Learned estimates of DFT results (not first-principles results):

1. trigonal F6MnSn (P-3, #147): ML-r²SCAN+U Poisson's ratio ν 0.134
2. hexagonal N6Sc2W3 (P63/mcm, #193): ML-DFT-r2SCAN Poisson's ratio ν 0.227
3. monoclinic Ba2O8P2Zn (C2/m, #12): ML-DFT-r2SCAN Poisson's ratio ν 0.335
4. orthorhombic C13H11ClCuN3 (Cmc21, #36): ML-r²SCAN+rVV10 Poisson's ratio ν 0.332
5. tetragonal Cr2Si2Yb (I4/mmm, #139): ML-DFT-r2SCAN Poisson's ratio ν 0.217
6. Ag3GaTe2S2 (C2): ML-r²SCAN+rVV10 Poisson's ratio ν 0.428
7. rhombohedral CoLaMo2 (R3m, #160): ML-DFT-r2SCAN Poisson's ratio ν 0.351
8. tetragonal Br2CuMg2O2 (I4/mmm, #139): ML-DFT-r2SCAN Poisson's ratio ν 0.233
9. monoclinic MnO8P2Sr2 (C2/m, #12): ML-DFT-r2SCAN Poisson's ratio ν 0.322
10. BaSr3Au4 (Im-3m): ML-DFT-r2SCAN Poisson's ratio ν 0.311
11. LaSrPtZn (R3m): ML-r²SCAN+rVV10 Poisson's ratio ν 0.361
12. hexagonal Al2Ir5Pd5 (P-62m, #189): ML-DFT-r2SCAN Poisson's ratio ν 0.330